BaCa₄Er₂Sc₂W₂O₈ (space group #156) | ML-r²SCAN | Fermi velocity v_F (rms): 3.57 ×10⁵ m/s
Zr₂AgBi₂ (space group #12) | ML-r²SCAN | Fermi velocity v_F (rms): 3.64 ×10⁵ m/s
BiIn₂SbTe₄ (space group #10) | ML-r2SCAN+rVV10 | Fermi velocity v_F (rms): 5.04 ×10⁵ m/s
TmPt5Ge2 (space group P1) | ML-r²SCAN | Fermi velocity v_F (rms): 3.97 ×10⁵ m/s
Nb₃TiAl₈ (space group #160) | ML-r²SCAN | Fermi velocity v_F (rms): 3.72 ×10⁵ m/s
LaErPt₄ (space group #15) | ML-r²SCAN | Fermi velocity v_F (rms): 4.29 ×10⁵ m/s
Sn4SbPd12Pb (space group C2/c) | ML-r²SCAN | Fermi velocity v_F (rms): 4.87 ×10⁵ m/s
BaFeSn (space group Cmcm) | ML-r²SCAN | Fermi velocity v_F (rms): 2.56 ×10⁵ m/s